monoclinic Zn$_{6}$Ga$_{6}$Ag$_{10}$F$_{5}$ (P2$_{1}$/m, no. 11) by ML-DFT (r2SCAN) => enthalpy of formation -0.65 eV/atom
rhombohedral MgWSiN$_{4}$(01-12) (R3, no. 146) by ML-r2SCAN+rVV10 => surface formation energy 1.95 J m-2
Zr$_{3}$Ni/a-HfSiO$_{4}$ stack by ML-DFT (r2SCAN) (remark: a learned potential made the glass; this method failed a lab check) => EWF 3.90 eV
Ca4PrIn3Si3Ru3 (Pm) by ML-DFT (r2SCAN) => free-carrier plasma frequency 2.81 eV
amorphous Sr$_{0.74}$Ge$_{0.16}$Al$_{0.1}$O$_{1.21}$ by ML-DFT (r2SCAN) (remark: a learned potential made the glass) => predicted band gap including tail states 3.28 eV
rhombohedral Cd$_{9}$In$_{14}$GeS$_{32}$(11-20) (R3m, no. 160), from the bulk band edges by ML-hybrid DFT (HSE06) => E$_{vac}$ − E$_{VBM}$ 6.72 eV
Sc3TaZn2Ru3Pt3 (P4/mmm) by ML-DFT (r2SCAN) => enthalpy of formation -0.81 eV/atom
Ga3Rh (Pm-3n), (321) surface by ML-DFT (r2SCAN) => surface formation energy 0.93 J m-2